Estimated by a model fitted to DFT

monoclinic HfO2, 1NN complex of substitutional C on the Hf site with one As atom in place of a host O atom / ML-predicted HSE06 / binding energy (positive if they attract) (Fermi level at mid-gap) 2.68 eV
β-Ga2O3, nearest-neighbour pair of Be at a site normally held by Ga and Na occupying one Ga site / ML-estimated HSE06 (remark: shallow levels aren't counted) / E(-2/-3) − E_VBM 2.32 eV
wurtzite GaN (space group P63mc), interstitial Na atom and the C_N substitutional defect on neighbouring sites / ML-estimated HSE06 / binding energy of the neutral pair 3.06 eV
theta-Al2O3 (space group C2/m), one La atom in place of a host Al atom and Hf substituting for Al on neighbouring sites / ML-HSE06 (remark: shallow levels aren't counted) / transition level above valence band (+2/+1) 0.24 eV
rutile TiO2 (space group P42/mnm), single Ga atom replacing Ti in the first coordination shell of one Ag atom in place of a host Ti atom / surrogate HSE06 (remark: shallow levels aren't counted) / thermodynamic +1/0 level above the valence band 0.3 eV
wurtzite BeO (space group P63mc), complex of Re substituting for Be and an extra, interstitial Co atom / ML-HSE06 (remark: shallow levels aren't counted) / position of the +1/0 level above the VBM 6.11 eV
zinc-blende GaSb, Y_Ga-H_i complex / estimated HSE06 / neutral binding energy 0.27 eV
wurtzite ZnO, substitutional yttrium on the zinc sublattice beside a Si_O substitution / ML-HSE06 / complex binding energy, Si_O(0) + Y_Zn(+1) → Si_O–Y_Zn(+1) 0.03 eV
MgO (space group Fm-3m), Te on O's site next to interstitial Cl / ML-estimated HSE06 (remark: shallow levels aren't counted) / thermodynamic +3/+2 level above the valence band 1.01 eV
monoclinic ZrO2 (space group P21/c), complex of a Be_Zr substitution and a tungsten atom occupying a zirconium site / estimated HSE06 (remark: shallow levels aren't counted) / ε(-1/-2) − E_V 4.02 eV
wurtzite AlN (space group P63mc), nearest-neighbour configuration of a single Mg atom replacing Al and a single O interstitial / estimated HSE06 / binding energy for Mg_Al(-1) + O_i(-2) → Mg_Al–O_i(-3) -0.73 eV
4H-SiC, Sn on Si's site next to interstitial Mn / ML-estimated HSE06 / binding energy (positive if they attract) (between neutral defects) 0.04 eV